crystal & space group & functional & result \\
\hline
Al$_{12}$Fe$_4$Pd$_5$ & No. 65 & ML-r2SCAN & orientation-averaged linear expansion coefficient α(300 K) 11.3 ppm/°C \\
ZrTi$_4$Al$_4$Ir$_4$Ru$_3$ & No. 25 & ML-r²SCAN, quasi-harmonic to first order & direction-averaged linear expansion coefficient α$_L$(300 K) computed with the r2SCAN functional 6.7 ppm/°C \\
Li$_2$Er$_3$Ge$_5$Ir$_4$Ru$_2$ & No. 225 & ML-r²SCAN, quasi-harmonic to first order & direction-averaged linear expansion coefficient α$_L$(300 K) computed with the r2SCAN functional 10.2 ppm/°C \\
YNb$_2$Ni & No. 74 & ML-r²SCAN, quasi-harmonic to first order & direction-averaged linear expansion coefficient α$_L$(300 K) computed with the r2SCAN functional 8.1 ppm/°C \\
Mo$_{15}$TeO$_9$N$_{16}$ & No. 146 & ML-r²SCAN, quasi-harmonic to first order & direction-averaged linear expansion coefficient α$_L$(300 K) computed with the r2SCAN functional 4.3 ppm/°C \\
FeRh5 & C2/m & ML-r²SCAN, quasi-harmonic to first order & direction-averaged linear expansion coefficient α$_L$(300 K) computed with the r2SCAN functional 9.2 ppm/°C \\
Hf3V3C2Se6 & I-4 & ML-r²SCAN, quasi-harmonic to first order & direction-averaged linear expansion coefficient α$_L$(300 K) computed with the r2SCAN functional 8.7 ppm/°C \\
FeB & Pnma & ML-r²SCAN, quasi-harmonic to first order & direction-averaged linear expansion coefficient α$_L$(300 K) computed with the r2SCAN functional 7.5 ppm/°C \\
Ba$_2$MgGe$_2$O$_7$ & No. 113 & ML-r2SCAN & orientation-averaged linear expansion coefficient α(300 K) 9.0 ppm/°C \\
PtIAsTe & No. 160 & ML-r²SCAN+rVV10, quasi-harmonic to first order & direction-averaged linear expansion coefficient α$_L$(300 K) computed with the r2SCAN functional 11.3 ppm/°C \\
dimagnesium silicate & No. 82 & ML-r²SCAN, quasi-harmonic to first order & direction-averaged linear expansion coefficient α$_L$(300 K) computed with the r2SCAN functional 1.5 ppm/°C \\
Sc4Ta2C5 & Cm & ML-r2SCAN & orientation-averaged linear expansion coefficient α(300 K) 6.1 ppm/°C \\